{"formula": "Ba3Gd4O9", "sg": "R3", "case": "at 300 K", "xc": "ML-r²SCAN", "Wigner coherence term as a percentage of total κ_L": 41}
{"formula": "Si2HoRuO6", "sg": "P21/c", "case": "at 300 K", "xc": "ML-r²SCAN", "Wigner coherence term as a percentage of total κ_L": 9}
{"formula": "Ga6(BO3)5F3", "sg": "P6_3/m", "case": "at 300 K", "xc": "ML-r²SCAN", "Wigner coherence term as a percentage of total κ_L": 9}
{"formula": "Mg4O3Se", "sg": "P-4m2", "case": "at 300 K", "xc": "ML-r²SCAN", "Wigner coherence term as a percentage of total κ_L": 1}
{"formula": "RaSiP2", "sg": "C2/c", "case": "at 300 K", "xc": "ML-r²SCAN", "Wigner coherence term as a percentage of total κ_L": 8}
{"formula": "AuZnSe", "sg": "P1", "case": "at 300 K", "xc": "ML-r²SCAN+rVV10", "Wigner coherence term as a percentage of total κ_L": 5}
{"formula": "CaO3", "sg": "Aea2", "case": "at 300 K", "xc": "ML-r²SCAN", "Wigner coherence term as a percentage of total κ_L": 13}
{"formula": "Ca3Cr2O6", "sg": "I4/mmm", "case": "at 300 K", "xc": "ML-r²SCAN+U", "Wigner coherence term as a percentage of total κ_L": 17}
{"formula": "Ba3CaPdO6", "sg": "R-3c", "case": "at 300 K", "xc": "ML-r²SCAN", "Wigner coherence term as a percentage of total κ_L": 6}
{"formula": "Ge2TeS2", "sg": "Cc", "case": "at 300 K", "xc": "ML-r²SCAN+rVV10", "Wigner coherence term as a percentage of total κ_L": 15}
{"formula": "I3(CO3)2", "sg": "P-1", "case": "at 300 K", "xc": "ML-r²SCAN+rVV10", "Wigner coherence term as a percentage of total κ_L": 17}
{"formula": "BaNd2PdO5", "sg": "P4/mbm", "case": "at 300 K", "xc": "ML-r²SCAN", "Wigner coherence term as a percentage of total κ_L": 15}
{"formula": "Lu(SeO3)F", "sg": "Pnma", "case": "at 300 K", "xc": "ML-r²SCAN", "Wigner coherence term as a percentage of total κ_L": 10}
{"formula": "CaSmCuO3Cl", "sg": "P4/nmm", "case": "at 300 K", "xc": "ML-r²SCAN", "Wigner coherence term as a percentage of total κ_L": 12}
{"formula": "DyHfO3", "sg": "Cc", "case": "at 300 K", "xc": "ML-r²SCAN+U", "Wigner coherence term as a percentage of total κ_L": 6}
{"formula": "Y2PdO4", "sg": "P4/ncc", "case": "at 300 K", "xc": "ML-r²SCAN", "Wigner coherence term as a percentage of total κ_L": 6}
{"formula": "ZnCdAg4I8", "sg": "I41/a", "case": "at 300 K", "xc": "ML-r²SCAN", "Wigner coherence term as a percentage of total κ_L": 40}
{"formula": "ZnIn2SiN4", "sg": "I-4", "case": "at 300 K", "xc": "ML-r²SCAN", "Wigner coherence term as a percentage of total κ_L": 0}
{"formula": "SrBi2O4", "sg": "Pbcm", "case": "at 300 K", "xc": "ML-r²SCAN", "Wigner coherence term as a percentage of total κ_L": 11}
{"formula": "SrBi2PdO6", "sg": "R3", "case": "at 300 K", "xc": "ML-r²SCAN", "Wigner coherence term as a percentage of total κ_L": 32}
{"formula": "GdSc2Si4NiO13", "sg": "Cmc2_1", "case": "at 300 K", "xc": "ML-r²SCAN", "Wigner coherence term as a percentage of total κ_L": 16}
{"formula": "In2(TeO3)3", "sg": "P6_3/m", "case": "at 300 K", "xc": "ML-r²SCAN", "Wigner coherence term as a percentage of total κ_L": 15}
{"formula": "Ra4LaMn3O12", "sg": "R-3m", "case": "at 300 K", "xc": "ML-r²SCAN+U", "Wigner coherence term as a percentage of total κ_L": 24}
{"formula": "K2CdSi2O5(CO3)", "sg": "P6_322", "case": "at 300 K", "xc": "ML-r²SCAN", "Wigner coherence term as a percentage of total κ_L": 32}